ML-r2SCAN meta-GGA predicts that CoY3C7 (Cmcm) has a mean sound speed of 4.54 km/s.
ML-r2SCAN meta-GGA gives Rh14Co2Y7Ca7N15 (Cm) a mean sound speed of 3.52 km/s.